Estimates from a network trained on simulations for real and hypothetical materials.

## amorphous Al50Si25La25 oxide
ML-DFT-r2SCAN results
remark: a learned potential made the glass
energy of formation per atom: -3.3 eV per atom

## ScInGa2Hg4S10 [P-1]
ML-DFT-r2SCAN results
hole effective mass: 1.5 mₑ